## CrO2(TeO3) (Cc)
ML-r2SCAN+rVV10 results
formation energy from the elements: -1.44 eV atom⁻¹

## Se(101̄0) grown on Si₃Ge(112) [diamond structure (110)]
ML-r2SCAN+rVV10 with HSE06 band edges results
valence-band edge of the film above that of the substrate: -0.08 eV

## strontium hafnium titanium oxide Sr₂HfTiO₆ (Fm3̄m), Sr_Hf center
ML-r2SCAN with HSE06 band edges results
remark: further charges may be stable
transition level ε(0/-) measured from the VBM: 0.77 eV

## intermetallic Y₂NiPtBi₂ (P4̄m2), neutral Vac_Y center, Y-rich conditions
ML-r²SCAN results
formation energy E_f: 3.86 eV